Machine-learning estimates, not calculations

ML-r2SCAN+rVV10 run on rhombohedral LaCuO2(11-20)/trigonal BaMg2P2(0001) stack finished: work of separation per unit area = 0.93 J/m^2
ML-r2SCAN+rVV10 run on tetragonal MgSiAs2(101)/orthorhombic PdSe2(001) stack finished: work of separation per unit area = 0.58 J/m^2
ML-r2SCAN+rVV10 run on cubic AcH2(110)/cubic BaMoO3(100) stack finished: work of separation per unit area = 2.54 J/m^2
ML-r2SCAN+rVV10 run on cubic NiAl(111)/cubic ZrRu(111) stack finished: work of separation per unit area = 4.15 J/m^2
ML-r2SCAN+rVV10 run on cubic SrMg(110)/hexagonal Ru2B3(10-10) stack finished: work of separation per unit area = 2.62 J/m^2
ML-r2SCAN+rVV10 run on P21/c MoO2(100) on P42/mnm ZnF2(101) (remark: this method failed a lab check: work of separation) finished: work of separation per unit area = 2.56 J/m^2
ML-r2SCAN+rVV10 run on cubic Fe3O4(100)/tetragonal ZrAl3(001) stack finished: work of separation per unit area = 2.68 J/m^2
ML-r2SCAN+rVV10 run on tetragonal W2B(001)/hexagonal Ni3N(0001) stack finished: work of separation per unit area = 5.59 J/m^2
ML-r2SCAN+rVV10 run on Ag(111) deposited on Ti-terminated CaTiO3(010) (remark: this method failed a lab check: a work of adhesion's change between two substrates) finished: interface separation energy = 0.8 J/m^2
ML-r2SCAN+rVV10 run on Fm-3m Rh(111) on I4/mmm K2MgH4(001) (remark: this method failed a lab check: work of separation) finished: work of separation per unit area = 1.19 J/m^2
ML-r2SCAN+rVV10 run on cubic Ir(110)/hexagonal Ti(10-11) stack finished: work of separation per unit area = 6.75 J/m^2
ML-r2SCAN+rVV10 run on C2/m NbSb2(20-1) on Cmcm HfSi2(010) finished: work of separation per unit area = 2.47 J/m^2
ML-r2SCAN+rVV10 run on hexagonal Cr2AlC(10-10)/cubic PdAs2(110) stack finished: work of separation per unit area = 1.75 J/m^2
ML-r2SCAN+rVV10 run on orthorhombic ZrGe2(010)/cubic InSb(110) stack (remark: this method failed a lab check: work of separation) finished: work of separation per unit area = 1.21 J/m^2
ML-r2SCAN+rVV10 run on P63/m Ti3Se4(10-10) on Fd-3m MgCu2(110) finished: work of separation per unit area = 1.65 J/m^2
ML-r2SCAN+rVV10 run on trigonal Ta2C(01-11)/hexagonal Er(10-10) stack finished: work of separation per unit area = 3.09 J/m^2
ML-r2SCAN+rVV10 run on tetragonal Nb5Se4(100)/orthorhombic CaCl2(100) stack (remark: this method failed a lab check: work of separation) finished: work of separation per unit area = 0.3 J/m^2
ML-r2SCAN+rVV10 run on P41212 Ti5Si4(001) on R-3m AgInO2(01-12) (remark: this method failed a lab check: work of separation) finished: work of separation per unit area = 3.22 J/m^2
ML-r2SCAN+rVV10 run on tetragonal Hf3Si2(100)/W(110) [Im-3m] stack finished: work of separation per unit area = 4.58 J/m^2
ML-r2SCAN+rVV10 run on monoclinic Ba2ZnO3(001)/cubic AlAs(100) stack finished: work of separation per unit area = 1.48 J/m^2
ML-r2SCAN+rVV10 run on Fd-3m YIr2(100) on R-3m TlBiS2(10-14) (remark: this method failed a lab check: work of separation) finished: work of separation per unit area = 1.95 J/m^2
ML-r2SCAN+rVV10 run on orthorhombic SrHfO3(001)/cubic MgRh2O4(110) stack finished: work of separation per unit area = 3.05 J/m^2
ML-r2SCAN+rVV10 run on orthorhombic Cd2GeAs4(100)/orthorhombic Cu2CdSiS4(010) stack finished: work of separation per unit area = 0.62 J/m^2
ML-r2SCAN+rVV10 run on cubic Au(111)/cubic Fe(100) stack finished: work of separation per unit area = 3.06 J/m^2